# Estimates from a network trained on simulations for known or invented materials

Calculations on Ti3Al (10-10) (P63/mmc) on an InS (010) (Pnnm) substrate, fit 3 with ML-r²SCAN+rVV10 with HSE06 band edges (remark: this method failed a lab check) yield an n-SBH of 0.8 eV.
With ML-r²SCAN+rVV10 with HSE06 band edges, we obtain for IrO2 (100) (P42/mnm) on a MgCl2 (0001) (P-3m1) substrate (remark: this method failed a lab check) an n-SBH of 4.0 eV.